Task: estimate the ML-r²SCAN result for tetragonal Ta₅As₂P₃O₂₅ (P4̄m2).
Answer: estimated E_gap 3.4 eV

Task: estimate the ML-r2SCAN+rVV10 result for the Fe(110) [Im3̄m]/Ta₂Se₃(101̄) [P2₁/m] interface (remark: this method failed a lab check).
Answer: separation work 1.7 J/m²

Task: estimate the ML-r2SCAN+rVV10 with HSE06 band edges result for In(101) [I4/mmm]/BaCu₂O₂(101) [I4₁/amd] (remark: this method failed a lab check).
Answer: Schottky barrier Φn 0.9 eV

Task: estimate the ML-r2SCAN with HSE06 band edges result for YB12 on InAlP2(110) (remark: this method failed a lab check).
Answer: Schottky barrier Φn 0.8 eV